Surrogate-model predictions

When a KErS2(10-14)/FeSe2(101) junction is calculated with ML-predicted r2SCAN+rVV10, the work of separation W_sep is 0.7 J/m2.
When a Pt3Ge2(001)/KLaO2(0001) junction is calculated with ML-predicted r2SCAN+rVV10 (remark: this method failed a lab check: work of separation), the work of separation W_sep is 0.6 J/m2.
We ran ML-predicted r2SCAN+rVV10 on P63/mmc Nb4AlC3(0001) on Fm-3m SrF2(110) (remark: this method failed a lab check: work of separation) and found that its work of separation W_sep is 0.5 J/m2.
We ran ML-predicted r2SCAN+rVV10 on Sc(0001) on top of quartz-structured GeO2(0001) (remark: this method failed a lab check: a work of adhesion's change between two substrates) and found that its work of separation W_sep is 3.6 J/m2.
We ran ML-predicted r2SCAN+rVV10 on a NiMnSb(110)/Ni3Se2(10-11) junction and found that its work of separation W_sep is 1.5 J/m2.
We ran ML-predicted r2SCAN+rVV10 on an InP(100)/Ba3In2O6(001) junction and found that its work of separation W_sep is 0.9 J/m2.
When a ScPt(110)/Ta(100) junction is calculated with ML-predicted r2SCAN+rVV10, the work of separation W_sep is 3.3 J/m2.
When a HfTe5(021)/AlB2-type YSi2(10-11) junction is calculated with ML-predicted r2SCAN+rVV10, the work of separation W_sep is 0.9 J/m2.